ML estimates for materials that may not exist (not calculations)

Calculations on I28H32ClCuF8S4 in I-4 with ML-r²SCAN+rVV10 yield a DOS effective mass m_d* of the conduction band of 2.7 m_0.
Calculations on Rh2La2Si in C2/c with ML-DFT (r2SCAN) yield a ħω_p,min of 2.21 eV.
With ML-r²SCAN shifted to the HSE06 gap, we obtain for In3Sc4K3S6O30 in P1 an absorption threshold for vertical transitions at α = 10 μm⁻¹ of 6.91 eV.
With ML-DFT (r2SCAN), we obtain for Sr2HgSnO5 in Pccn a polaronic binding energy of a conduction electron of 87 meV.